crystal; symmetry; functional; result
tetragonal Hf-Rh-Ag compound HfRhAg₂; P4/mmm; ML-DFT-r2SCAN; shear sound velocity 1.99 km/s
Pr2Co14Al3; R3m; ML-DFT-r2SCAN; elastic modulus c11 219 GPa
Ti2Nb6GaIr3C4; Immm; ML-DFT-r2SCAN; reflectivity for light of wavelength 650 nm 55.7 %
hexagonal Cu-Pd-Al compound Cu₃Pd₃Al₂; P6₃/mcm; ML-DFT-r2SCAN; absorption cross section per particle volume (C_abs/V) for a small sphere immersed in water, 400 to 700 nm 22.6 μm²/μm³